{"compound": "RaAlIO6", "space_group": "P312, No. 149", "method": "ML-r²SCAN", "electron eff. mass (ab plane) [m₀]": 0.6}
{"compound": "MgBi6S10", "space_group": "R-3m, No. 166", "method": "ML-r2SCAN+rVV10", "electron eff. mass (ab plane) [m₀]": 0.22}
{"compound": "Rb3Mg2SrF9", "space_group": "P-3m1, No. 164", "method": "ML-r²SCAN", "electron eff. mass (ab plane) [m₀]": 0.5}
{"compound": "MnCrCo2O8", "space_group": "P6_3mc, No. 186", "method": "ML-r2SCAN+U", "electron eff. mass (ab plane) [m₀]": 5}
{"compound": "NiCo2AsO6", "space_group": "R3, No. 146", "method": "ML-r2SCAN+U", "electron eff. mass (ab plane) [m₀]": 7}
{"compound": "ZrH2Te", "space_group": "R3m, No. 160", "method": "ML-r²SCAN", "electron eff. mass (ab plane) [m₀]": 0.5}
{"compound": "SrZrN2", "space_group": "R-3m, No. 166", "method": "ML-r²SCAN", "electron eff. mass (ab plane) [m₀]": 0.28}
{"compound": "CaW6O13", "space_group": "R-3, No. 148", "method": "ML-r²SCAN", "electron eff. mass (ab plane) [m₀]": 9}
{"compound": "Na3VOF5", "space_group": "I4mm, No. 107", "method": "ML-r2SCAN+U", "electron eff. mass (ab plane) [m₀]": 16}
{"compound": "In2(CN2)3", "space_group": "P6_322, No. 182", "method": "ML-r²SCAN", "electron eff. mass (ab plane) [m₀]": 0.9}
{"compound": "Rb6Ge3Br4Cl2F12", "space_group": "I4/mmm, No. 139", "method": "ML-r2SCAN+rVV10", "electron eff. mass (ab plane) [m₀]": 0.7}
{"compound": "NaAmCr2O8", "space_group": "R3c", "method": "ML-r²SCAN", "electron eff. mass (ab plane) [m₀]": 15}
{"compound": "K5LiO2Se", "space_group": "P4/mmm, No. 123", "method": "ML-r2SCAN+rVV10", "electron eff. mass (ab plane) [m₀]": 0.5}
{"compound": "MgSe6O13", "space_group": "R-3, No. 148", "method": "ML-r²SCAN", "electron eff. mass (ab plane) [m₀]": 3}
{"compound": "NaRuSeO6", "space_group": "P312", "method": "ML-r²SCAN", "electron eff. mass (ab plane) [m₀]": 2.2}
{"compound": "SrBi2PtO6", "space_group": "R3, No. 146", "method": "ML-r²SCAN", "electron eff. mass (ab plane) [m₀]": 1.0}